ML-r²SCAN with HSE06 band edges predicts that a vacant Te site in RbKTeO3 [P3m1] (at the allowed chemical potentials that minimize its formation energy) (remark: further charges may be stable) has a charge-state +2 formation energy (E_F at the VB maximum) of 1.42 eV.

ML-DFT (r2SCAN) gives V12TeO33 [Pba2] an n-type DOS effective mass of 2.37 m0.

ML-DFT (r2SCAN) gives Ca4Hf3V8PbO32 [P1] an intensity of the strongest IR band of 5831 km/mol.

ML-DFT (r2SCAN) gives CaMg2Co [Pnma] a reflectivity (633 nm) of 62.5 %.

ML-r²SCAN+rVV10 shifted to the HSE06 gap gives (XeF2)(BrF5) [I4/m] an index of refraction at 589 nm of 1.72.

ML-HSE06+SOC gives the In0.5Ga0.5As0.3125P0.6875/ZnSe heterojunction on a (001) GaAs substrate a predicted band gap of In0.5Ga0.5As0.3125P0.6875 of 1.54 eV.

ML-DFT (r2SCAN) predicts that Y2GeP [Cmcm] has an unscreened free-electron (Drude) plasma energy of 2.90 eV.

ML-r²SCAN+rVV10 gives La4SrAsSe2 [P2/m] a minimum principal-axis bare plasma energy ħω_p,min of 2.22 eV.